Values estimated by a neural network

SnB4S7 (space group Pmn21) / ML-GW (G₀W₀@r²SCAN) / predicted minimum direct band gap with spin-orbit coupling 3.63 eV
ScLiTe2 (space group P-3m1) / ML-r²SCAN+rVV10 / predicted minimum direct band gap with spin-orbit coupling 1.27 eV
Ag3TeO3F (space group R3m) / ML-HSE06 hybrid DFT / predicted minimum direct band gap with spin-orbit coupling 2.57 eV
Sr3ClO6 (space group R-3) / ML-HSE06 hybrid DFT / predicted minimum direct band gap with spin-orbit coupling 3.40 eV
Ca6Au(CN2)2N3 (space group P21212) / ML-HSE06 hybrid DFT / predicted minimum direct band gap with spin-orbit coupling 2.03 eV
RaCa2Sb2 (space group P-3m1) / ML-r²SCAN+rVV10 / predicted minimum direct band gap with spin-orbit coupling 1.66 eV
Fr2PoBr4Cl2 (space group I4/mmm) / ML-HSE06 hybrid DFT / predicted minimum direct band gap with spin-orbit coupling 2.80 eV
K3TeO4F (space group P-43m) / ML-r2SCAN meta-GGA / predicted minimum direct band gap with spin-orbit coupling 3.76 eV
Dy3Zn2Pa3O14 (space group P21) / ML-HSE06 hybrid DFT (remark: 4f levels left out) / predicted minimum direct band gap with spin-orbit coupling 4.56 eV
Ga14AlCrO24 (space group P1) / ML-r2SCAN meta-GGA / predicted minimum direct band gap with spin-orbit coupling 2.29 eV
ordered AlSI0.5Cl0.5 (space group Cm) / ML-r²SCAN+rVV10 / predicted minimum direct band gap with spin-orbit coupling 2.58 eV
AlPaS4 (space group C2/m) / ML-HSE06 hybrid DFT / predicted minimum direct band gap with spin-orbit coupling 2.27 eV